Predictions of a model fitted to DFT for materials that may not exist (not simulated directly):

## NdCa2Cl3O16 in P63/m
ML-r2SCAN, quasi-harmonic to first order results
mean linear thermal expansion at 300 K by r2SCAN: 20 10⁻⁶/K

## BiTaMg2Li4Ba2O10 in Imm2
ML-DFT-r2SCAN results
electron effective mass: 1.1 electron masses